Machine-learning estimates, not calculations

crystal; method; remark; work of separation [J/m²]
Fd-3m Bi2Ru2O7(100) on Pbca HfO2(010); ML-r²SCAN+rVV10; this method failed a lab check: work of separation; 1.76
CrSi2-type NbGe₂ (101̄0) on top of tetragonal FePt (001); ML-r²SCAN+rVV10; -; 3.93
Hf (0001) on B₂O₃ (011̄1); ML-r²SCAN+rVV10; this method failed a lab check: a work of adhesion's change between two substrates; 1.21
CsCl-type ErMg (100) on top of triclinic HfZrO₄ (101) [baddeleyite (-101)]; ML-r²SCAN+rVV10; this method failed a lab check: work of separation; 2.33
Fm-3m Fe3Al(100) on Pmn21 WTe2(001); ML-r²SCAN+rVV10; -; 1.24
P63/mmc Tm(10-11) on Pnma IrSi(010); ML-r²SCAN+rVV10; -; 4.09
orthorhombic Mo₂C (010) on top of hexagonal SrAg₅ (112̄1); ML-r²SCAN+rVV10; -; 2.6
CrB-type NiB (010) on top of cubic MgAl₂O₄ (100); ML-r²SCAN+rVV10; this method failed a lab check: work of separation; 0.93
Rh (001) on NaF (001); ML-r²SCAN+rVV10; this method failed a lab check: a work of adhesion's change between two substrates; 0.47
hexagonal PdTe (0001) on top of K2NiF4-type Ba₂ZrS₄ (001); ML-r²SCAN+rVV10; this method failed a lab check: work of separation; 0.91
orthorhombic SiSe₂ (010) on top of cubic BaSnO₃ (100); ML-r²SCAN+rVV10; -; 0.39
hexagonal Hf₃Al₃C₅ (0001) on top of rhombohedral RbNdSe₂ (0001); ML-r²SCAN+rVV10; this method failed a lab check: work of separation; 0.32
1T-PtTe₂ (0001) on top of tetragonal Zr₂Ni (211); ML-r²SCAN+rVV10; -; 2.22
tetragonal FePt (001) on top of cubic SrF₂ (111); ML-r²SCAN+rVV10; this method failed a lab check: work of separation; 0.61
cubic LaPt₂ (111) on top of orthorhombic RuGa₂ (001); ML-r²SCAN+rVV10; this method failed a lab check: work of separation; 3.02
P63/mmc Hf(0001) on F-43m ZnS(100); ML-r²SCAN+rVV10; this method failed a lab check: work of separation; 2.66
I4/mmm ZrH2(112) on P63/mmc Co(10-11); ML-r²SCAN+rVV10; -; 2.94
ζ-Fe2N-type W₂C (010) on top of hexagonal Zr (0001); ML-r²SCAN+rVV10; -; 5.14
Ni (111) on MgO (110); ML-r²SCAN+rVV10; this method failed a lab check: a work of adhesion's change between two substrates; 1.94
cubic TmMg (100) on top of cubic SrS (100); ML-r²SCAN+rVV10; this method failed a lab check: work of separation; 0.92
Hf (0001) on TiAl-ended Ti₃AlC (001); ML-r²SCAN+rVV10; this method has passed no lab check, and failed one on pairs that react; 3.46
I4/m Nb5Se4(110) on I41/a SrMoO4(101); ML-r²SCAN+rVV10; this method failed a lab check: work of separation; 0.66
TiAl (101) on GaN (101̄0); ML-r²SCAN+rVV10; this method failed its lab check; 2.9
D8m W₅Si₃ (110) on top of cubic ScAl₃ (110); ML-r²SCAN+rVV10; -; 3.19
Fm-3m Pt(111) on Pm-3m Ti3AlN(100); ML-r²SCAN+rVV10; -; 5.08
Rh (001) on PtSi (011); ML-r²SCAN+rVV10; this method has passed no lab check, and failed one on pairs that react; 4.25
MAX-phase Zr₂InN (0001) on top of zircon-type HfSiO₄ (100); ML-r²SCAN+rVV10; this method failed a lab check: work of separation; 2.01
tetragonal Rb₂CaH₄ (001) on top of cubic GaSb (110); ML-r²SCAN+rVV10; -; 0.27
rock-salt NbN (100) on top of tetragonal Ta₂Se (001); ML-r²SCAN+rVV10; -; 1
NaCl-type HgPo (110) on top of rhombohedral CdCN₂ (011̄2); ML-r²SCAN+rVV10; this method failed a lab check: work of separation; 0.49
TiN (001) on TiAl-ended Ti₃AlC (001); ML-r²SCAN+rVV10; this method has passed no lab check, and failed one on pairs that react; 1.75
orthorhombic HfSi (210) on top of tetragonal AgYTe₂ (001); ML-r²SCAN+rVV10; this method failed a lab check: work of separation; 0.86